Within ML-r²SCAN+rVV10, the (010) surface of C5H9Cl2N3 (P21/c) is found to have a surface energy per unit area of 0.18 J/m². Within ML-r2SCAN meta-GGA, ZnRu₆V₅ (Immm, orthorhombic) is found to have a compression modulus of 253 GPa. Ge substituting for O (Ge_O) in SiSe₂O₆ (P3̄, trigonal) (in the growth that favours it most) was studied in ML-r²SCAN with HSE06 band edges (remark: further charges may be stable), where its formation energy with the Fermi level at midgap equals 6.28 eV. Within an ML model of a dielectric-dependent hybrid + SOC, the β-(AlₓGa₁₋ₓ)₂O₃ (x = 0.25)/β-Al₀.₂₅In₀.₂₅Ga₁.₅O₃ heterojunction, pseudomorphic on β-Al₀.₇₅Ga₁.₂₅O₃(010) (remark: this method failed a lab check) is found to have a VBO (β-Al₀.₅Ga₁.₅O₃ relative to β-Al₀.₂₅In₀.₂₅Ga₁.₅O₃) of 0.02 eV. Within ML-r²SCAN+D3, melt-quenched amorphous GeSeS (atomic ratio Ge:Se:S = 12:28:60) (remark: a learned potential made the glass) is found to have a ΔEf of -0.04 eV/atom. C₁₃H₁₅Cl₄ThO₄ (P2₁, monoclinic) was studied in ML-r²SCAN+rVV10, where its me* equals 17.5 m_e. Within ML-r²SCAN+rVV10, a single Be ↔ Si site swap in BeSiB₂As₄ (I4̄, tetragonal) (charge: 0) is found to have a formation energy of a close antisite pair of 0.67 eV. P63/m Si3N4(11-20) on R-3m Bi2Te3(0001) was studied in ML-r²SCAN+rVV10 with HSE06 band edges, where its VBO (Si₃N₄ relative to Bi₂Te₃) equals -1.52 eV. Within ML-r²SCAN on a learned potential's paths, diffusion of interstitial Ge in Ca₃Ge₅ (Cmcm, orthorhombic) (path: the easiest) is found to have an Em of 0.37 eV. Within an ML model of a dielectric-dependent hybrid + SOC, the KTaO₃/Ca₀.₅Pb₀.₅Hf₀.₇₅Ti₀.₂₅O₃ heterojunction, pseudomorphic on LaScO₃(001) (remark: this method failed a lab check) is found to have a CBO (Ca₀.₅Pb₀.₅Hf₀.₇₅Ti₀.₂₅O₃ relative to KTaO₃) of 0.75 eV. Ni substituting for Nb (Ni_Nb) in NbMg₂LaN₄ (Pmn2₁, orthorhombic) was studied in ML-HSE06 hybrid DFT (remark: further charges may be stable), where its (0/−) thermodynamic transition level above the valence band edge equals 1.17 eV. Within ML-r2SCAN meta-GGA, Tc₂LaGe₂ (001) (I4/mmm, tetragonal) is found to have a surface energy per unit area of 1.21 J/m². AuK₂AsS₄ (011̄8) (R3m, rhombohedral) was studied in ML-r²SCAN+rVV10, where its surface energy per unit area equals 0.29 J/m². Within ML-r²SCAN+rVV10, Mo₁₁OsTh₆O₄₈ (Cm, monoclinic) is found to have an E_f of -2.58 eV/atom. Within ML-r2SCAN meta-GGA, Mn₂AlO₆H (Pmn2₁, orthorhombic) is found to have a shear modulus of 125 GPa. Within ML-r²SCAN+rVV10, Bi₂AlNd (P2₁/m, monoclinic) is found to have an E_f of -0.58 eV/atom. InSc₂₁HfGe₁₃ (Pmm2, orthorhombic) was studied in ML-r2SCAN meta-GGA, where its shear modulus equals 58 GPa. the β-Al₀.₂₅In₀.₅Ga₁.₂₅O₃/β-(AlₓGa₁₋ₓ)₂O₃ (x = 0.625) heterojunction, pseudomorphic on β-AlGaO₃(2̄01) was studied in an ML model of a dielectric-dependent hybrid + SOC (remark: this method failed a lab check), where its CBO (β-Al₁.₂₅Ga₀.₇₅O₃ relative to β-Al₀.₂₅In₀.₅Ga₁.₂₅O₃) equals 1.25 eV. MnTa on amorphous HfO2 was studied in ML-r2SCAN meta-GGA (remark: a learned potential made the glass), where its ideal work of separation with unrelaxed surfaces equals 3.28 J/m². Within ML-r2SCAN meta-GGA, amorphous Ge64Mg36 oxide (remark: a learned potential made the glass) is found to have a static relative permittivity εr of 8.7. Within ML-r2SCAN meta-GGA, Be₂YC₄ (R3̄, rhombohedral) is found to have a shear modulus of 90 GPa. Within ML-r²SCAN+rVV10 with HSE06 band edges, P63/mmc MoSe2(0001) on Fm-3m HfO2(110) is found to have a VBO (MoSe₂ relative to HfO₂) of 1.13 eV. Within ML-r²SCAN+rVV10 with HSE06 band edges, the trigonal Sm₂O₂S(0001)/hexagonal Ba₄Ta₂O₉(101̄0) heterojunction (remark: 4f levels left out) is found to have a VBO (Sm₂O₂S relative to Ba₄Ta₂O₉) of 0.30 eV. Within ML-r²SCAN+rVV10, ScSr₂LiTe₄ (P2/m, monoclinic) is found to have a me* of 0.50 m_e.